Estimates for ideal, clean interfaces

At the surrogate r²SCAN+rVV10 level, Cr(100) on an AgAlSe2(101) substrate (remark: this method failed a lab check: work of separation) shows a work of interfacial separation of 1.66 J/m^2.
At the surrogate r²SCAN+rVV10 level, AlP(111)A on a Li2Te(111) substrate shows a work of interfacial separation of 0.74 J/m^2.